Estimates, from a fitted model

# ML-estimated bulk modulus K [GPa]; ML-estimated Debye temperature θ_D [K]; ML-estimated polycrystalline Young's modulus [gigapascals]
EuCo = 38.3 182 52
Ba1.94Li0.06N = 21.1 119 16.9
BiGeF7 = 30.5 250 44.1
PdBiZr = 109 189 90
Ge0.5Si0.5S2 = 26.4 286 42.2
Ti2CaO5 = 134 602 183
RhRb14Ge16 = 17.3 161 22.2
MnCe2O6 = 180 460 188
Mg23Eu6 = 27.7 258 39.8
Bi2Ti = 77 205 95
FeMnSb2O7 = 163 471 183
Dy2YO2 = 92 316 130
Sr5(Bi2Se5)2 = 44.6 203 59
Se2S = 13.5 156 23.8
Fe2CaKF7 = 70 398 73
Ca0.6Mg0.4RuO3 = 179 498 187
Hf0.2Ti0.8Se2 = 40.0 224 57
Ga2PbGe2O8 = 71 317 76
Al0.1Si0.9H0.016O1.972 = 74 625 111
YbGeS3 = 45.9 248 63
BiAgRb2F6 = 43.4 207 36.6
Mo3Si2 = 243 601 334
Cr2Tm2SiO8 = 193 555 241
GaH3 (R-3c, No. 167) = 9.6 273 22.6